Approximate values from a learned model for possibly hypothetical materials (not calculations):

When Si (110) covered by NiB is calculated with ML-DFT-r2SCAN, the interface energy per unit area is 0.40 J/m².
We ran ML-DFT-r2SCAN on Al3Sc2Gd3O12 (P1, triclinic) and found that its estimated bandgap energy is 4.72 eV.
When a neutral Ca vacancy in CaZrGe2O7 (C2) (Ca-rich) is calculated with ML-DFT-r2SCAN, the formation energy is 11.33 eV.
We ran ML-r²SCAN+rVV10 on a neutral hydrogen vacancy in ZnN4H8Cl2 (Pmm2, orthorhombic) (at the H-rich extreme) and found that its formation energy is 2.14 eV.
When Ag11GeS4F5 (P-3, trigonal) is calculated with ML-DFT-r2SCAN, the E_f is -0.74 eV atom⁻¹.
When a dilute Rh solute in scandium (Sc) (P63/mmc, hexagonal) is calculated with ML-DFT-r2SCAN, the solution energy E_sol (elemental solute reference) is -1.12 eV.
We ran an ML model of a dielectric-dependent hybrid + spin-orbit coupling on the interface of K0.5Ag0.5NbO3 with AgNbO3, strained to KTa0.75Nb0.25O3 (001) (remark: this method failed a lab check) and found that its valence-band offset (K0.5Ag0.5NbO3 minus AgNbO3) is -0.41 eV.
We ran ML-DFT-r2SCAN on GeIrPd (P4/nmm) and found that its shear modulus G is 59 GPa.
We ran ML-r²SCAN+D3 on a-Ge0.28As0.25Te0.39Se0.08 (remark: a learned potential made the glass) and found that its estimated electronic gap not counting tail states is 1.06 eV.
We ran ML-DFT-r2SCAN on crystalline Zr3NbC4 on amorphous HfO2 with 4.5 O/nm² between them (remark: a learned potential made the glass) and found that its unrelaxed interfacial separation energy per unit area is 3.28 J/m².
We ran ML-DFT-r2SCAN on Ag2KAsO4 (I-42m, tetragonal) and found that its m_h* is 1.22 m_e.
When MgGa2 on diamond(110) is calculated with ML-r²SCAN with HSE06 band edges (remark: this method failed a lab check), the Schottky barrier to the conduction band is 4.27 eV.
When a copper atom occupying a scandium lattice site in ScPSe3S (P-1, triclinic) (defect formation energy minimized over growth conditions) is calculated with ML-r²SCAN+rVV10 with HSE06 band edges (remark: further charges may be stable), the formation energy (E_F = E_g/2) is 0.99 eV.
We ran ML-r²SCAN+U and HSE06 on orthorhombic perovskite lanthanum vanadite and found that its high-frequency dielectric constant is 5.08.
When a-Ge0.33As0.46Se0.21 is calculated with ML-r²SCAN+rVV10 (remark: a learned potential made the glass), the tensile modulus is 36.5 GPa.
We ran ML-DFT-r2SCAN on NbGdMg2O6 (I4/m, tetragonal) and found that its m_h* is 2.26 m_e.